# Output of a DFT surrogate (not calculations)

Within ML-r2SCAN+rVV10, ZnFeS2 (space group P-4m2) (at 300 K) is found to have a κL (isotopically pure) of 26.8 W/m-K.